Ca2Mg5Mo5 in Pmmm; ML-DFT (r2SCAN); light transmittance τv of a 10 nm layer 21.9 %
Ni₂Ir₃Mg in Cmmm; ML-DFT (r2SCAN); light transmittance τv of a 10 nm layer 14.4 %
Zn₄HfY₃ in P4/mmm; ML-DFT (r2SCAN); light transmittance τv of a 10 nm layer 24.7 %
Mg₄AuIr₃Y₂ in P4̄m2; ML-DFT (r2SCAN); light transmittance τv of a 10 nm layer 22.9 %